La<sub>4</sub>NiAg<sub>2</sub> (C2/m, #12) by ML-r²SCAN -> transverse sound speed 1.3 km/s
Sr<sub>2</sub>PdAuGa<sub>4</sub> (Amm2, #38) by ML-r²SCAN -> transverse sound speed 1.9 km/s
CsZnBiAs (I4/mmm, #139) by ML-r2SCAN+rVV10 -> transverse sound speed 1.5 km/s
Sc<sub>2</sub>Al<sub>5</sub>Fe<sub>4</sub>Sn<sub>6</sub>Rh<sub>2</sub> (Pmmm, #47) by ML-r²SCAN -> transverse sound speed 3.0 km/s